# Approximate values from a learned model

1. ZnPbO3 (space group Pnma), neutral Zn vacancy, Zn-rich: ML-r2SCAN meta-GGA energy of formation 5.86 eV
2. Li3 Mn3 O8 (space group R-3m), neutral V(O) defect, oxygen-rich environment: ML-r2SCAN meta-GGA energy of formation 0.68 eV
3. Mo2 N5 Y1 (space group P4/mmm), neutral V(N) defect, nitrogen-rich environment: ML-r2SCAN meta-GGA energy of formation -0.23 eV
4. ZnGa3Al4 (space group Imm2), neutral Ga vacancy, Ga-rich: ML-r2SCAN meta-GGA energy of formation 0.32 eV
5. Er5 S7 (space group C2/m), neutral V(Er) defect, erbium-rich environment: ML-r2SCAN meta-GGA energy of formation 2.84 eV
6. Mo1 Nb14 V1 (space group P4/mmm), neutral Va(V) defect, vanadium-rich environment: ML-r2SCAN meta-GGA energy of formation 2.44 eV
7. Bi1 Na1 Se1 Te1 (space group P4/nmm), neutral V(Te) defect, tellurium-rich environment: ML-r2SCAN+rVV10 energy of formation 1.92 eV
8. Cu3 Ge4 (space group C2/m), neutral V(Ge) defect, germanium-rich environment: ML-r2SCAN meta-GGA energy of formation 0.44 eV